These calculated values have been blurred a little, so none is exact

[approximate HSE06] HfO2 (Pca21), H interstitial beside substitutional Mg on the Hf sublattice: thermodynamic charge transition level (-1/-3) from the valence band = 3.99 eV
[approximate HSE06] silicon, nearest-neighbour configuration of the C_Si substitutional defect and one C atom in place of a host Si atom: ε(0/-1) above the valence band maximum = 0.59 eV
[approximate HSE06] monoclinic ZrO2, substitutional C on the O sublattice next to an Y_Zr substitution: +3/+2 level relative to the VBM = 2.94 eV
[approximate HSE06] 4H-SiC, single C atom replacing Si as a nearest neighbour of Ga substituting for Si: ε(0/-1) − E_V = 0.27 eV
[approximate HSE06] hafnon, HfSiO4, empty O lattice site and the N-on-O substitution on neighbouring sites: -1/-3 charge-state transition energy above the VBM = 6.64 eV
[approximate HSE06] zinc-blende SiGe (F-43m), vacant Ge site beside a Sn atom occupying a Ge site, an ordered alloy (remark: Sn_Ge–v_Ge(-1) can rearrange into a lower defect; Sn_Ge–v_Ge(-2) can rearrange into a lower defect): -1/-2 charge-state transition energy above the VBM = 1.03 eV
[approximate HSE06] Hf0.5Zr0.5O2 in hafnia's polar orthorhombic form, with Hf and Zr in alternate (001) planes, O_i-O_i complex (remark: O_i–O_i(-4) may not be converged): 0/-4 level, VBM-referenced = 2.14 eV
[approximate HSE06] θ-Al2O3, one Hf atom in place of a host Al atom as a nearest neighbour of the Mg_Al substitutional defect: E(+1/0) − E_VBM = -0.15 eV
[approximate HSE06] bulk hexagonal BN, N on B's site next to a vacancy of B: ε(+1/0) − E_V = 2.05 eV